Surrogate-model predictions

With ML-estimated r2SCAN+rVV10, we obtain for a 3C-Ag(110)/orthorhombic LaRh(010) stack a W_sep of 2.06 J m-2. Calculations on a rhombohedral Ni3C(11-23)/3C-Ag(110) stack with ML-estimated r2SCAN+rVV10 yield a W_sep of 2.44 J m-2. With ML-estimated r2SCAN+rVV10, we obtain for a cubic LaNi2(111)/cubic PrN(100) stack (remark: this method failed a lab check: work of separation) a W_sep of 1.57 J m-2. Calculations on I4/mmm NbPd3(001) on P-3m1 Ti2O(0001) with ML-estimated r2SCAN+rVV10 yield a W_sep of 5.11 J m-2. With ML-estimated r2SCAN+rVV10, we obtain for a cubic MgPd(100)/cubic CoSi2(110) stack a W_sep of 3.34 J m-2. With ML-estimated r2SCAN+rVV10, we obtain for a tetragonal TlSe(100)/orthorhombic Ba2ZnSb2(110) stack a W_sep of 0.9 J m-2. With ML-estimated r2SCAN+rVV10, we obtain for a cubic MgAg(100)/hexagonal Pt2Si3(0001) stack a W_sep of 2.53 J m-2. Calculations on La(111) on BN(0001) (layered boron nitride structure) with ML-estimated r2SCAN+rVV10 (remark: this method failed its lab check) yield a W_sep of 0.33 J m-2. With ML-estimated r2SCAN+rVV10, we obtain for a cubic Ir(100)/cubic NaCl(110) stack (remark: this method failed a lab check: work of separation) a W_sep of 0.72 J m-2. With ML-estimated r2SCAN+rVV10, we obtain for P42/mnm TaO2(110) on I41/amd YSi2(001) a W_sep of 1.3 J m-2. With ML-estimated r2SCAN+rVV10, we obtain for Pm-3m LaPd3(111) on Fd-3m ZnFe2O4(111) (remark: this method failed a lab check: work of separation) a W_sep of 2.57 J m-2. Calculations on a cubic Ti2C(100)/tetragonal Cu2ZnSiTe4(001) stack with ML-estimated r2SCAN+rVV10 (remark: this method failed a lab check: work of separation) yield a W_sep of 1.73 J m-2. With ML-estimated r2SCAN+rVV10, we obtain for a hexagonal Ru2B3(10-10)/hexagonal MoP(0001) stack a W_sep of 5.9 J m-2. With ML-estimated r2SCAN+rVV10, we obtain for a rhombohedral PdCoO2(0001)/orthorhombic ZrPtGe(001) stack a W_sep of 4.49 J m-2. Calculations on a cubic ScAl3(111)/rhombohedral CaPtF6(01-12) stack with ML-estimated r2SCAN+rVV10 (remark: this method failed a lab check: work of separation) yield a W_sep of 3.52 J m-2. Calculations on a hexagonal YSi2(10-11)/hexagonal LaGa2(0001) stack with ML-estimated r2SCAN+rVV10 yield a W_sep of 2.06 J m-2.